These calculated values have been blurred a little, so none is exact

With approximate DFT-HSE06, we obtain for a carbon substitutional on oxygen paired with a carbon substitutional on oxygen (C_O–C_O) in corundum (Al2O3) (remark: a level of C_O–C_O may be missing) a (0/+) donor level above the valence band of 4.34 eV.

With approximate DFT-HSE06, we obtain for an oxygen vacancy paired with a titanium substitutional on hafnium (V_O–Ti_Hf) in baddeleyite-type HfO2 a (-/0) acceptor level above the valence band of 4.85 eV.